- RuO₂ (110)/monolayer SnS contact: ML-r2SCAN+rVV10 unrelaxed work of separation W_sep 1.90 J m-2
- LiCa2CoTe2O9 in P-1: ML-r2SCAN meta-GGA εs 13.5
- NbTaThO₇ in Aea2: ML-r2SCAN meta-GGA (remark: without LO-TO splitting) maximum zone-center phonon frequency (no LO-TO splitting) 902 1/cm
- amorphous Si43Ta29Y16Ti12 oxide: ML-HSE06 hybrid DFT (remark: a learned potential made the glass) predicted E_gap (incl. tail states) 4.70 eV